All results below come from a machine-learned surrogate that estimates what the named method would give; none is a calculation or measurement. Some random noise has been added.

At the ML-estimated r2SCAN level, the bulk-to-interface segregation energy for the Mn_i defect at the YGe (CrB type)/Si(110) interface (remark: an idealized interface) is -3.16 eV.
When the Ag(111)/InTaO₄(010) (wolframite structure) junction incorporating S at 0.85 monolayer coverage (remark: this method failed a lab check: a work of adhesion's change between two substrates) is treated with ML-estimated r2SCAN+rVV10, the film-substrate work of separation (including relaxation, with the impurity remaining on the surface where it is more stable) is 0.5 J/m2.
For a system consisting of In(101) bonded to Ti-terminated Ti₅Si₃(0001) (Mn5Si3 structure) with F at a coverage of 1.06 ML in between (remark: not checked against measurements), the ML-estimated r2SCAN film-substrate work of separation (including relaxation, with the impurity remaining on the surface where it is more stable) is about 0.1 J/m2.
When CuAu(101) deposited over 8.1 atoms/nm² of Mn on YOF(0001) (rhombohedral oxyfluoride structure) (remark: this method failed a lab check: a work of adhesion's change between two substrates) is treated with ML-estimated r2SCAN+rVV10, the interfacial work of separation is 0.7 J/m2.
The binding energy Eb for neutral defects (positive means attraction) for a Hf_i-Mg_Si pair in zincblende SiGe (ordered alloy phase), according to ML-estimated HSE06, is 1.5 eV.
The entry for a Mo interstitial defect next to a vacancy on the O sublattice in rhombohedral perovskite LaAlO3 records the ML-estimated HSE06 binding energy Eb (neutral defects, energy cost of separating the pair) as 3.1 eV.
Estimated complex binding energy (sum of the two neutral formation energies minus that of the neutral pair) for a single Au adatom directly beside the Cl_Se substitutional defect in ML MoSe₂ (ML-estimated HSE06): about 2.1 eV.
Going by ML-estimated r2SCAN, the relaxed separation energy per unit area for CuZn(110) bonded to GaN(101̄0) (wurtzite structure) with F at 0.62 monolayer coverage in between (remark: not checked against measurements) should be 1.6 J/m2.
Question: For P on Y's site next to Se on O's site in cubic Y2O3 (Ia-3), what is the pair binding energy (positive means attraction) for neutral defects in ML-estimated HSE06? Answer: 1.04 eV.
With exchange and correlation described by ML-estimated r2SCAN, the segregation energy (final minus initial energy as the dopant leaves the semiconductor interior for the best interface site) for a single Mg atom replacing Ge at the boundary between Ge(111) and a film of Pt₂Ge (remark: an idealized interface) is about -2.1 eV.
Within the ML-estimated HSE06 approximation, the E_bind (positive = bound) for neutral defects for substitutional N next to substitutional C in α-Ge takes the value about 0.6 eV.
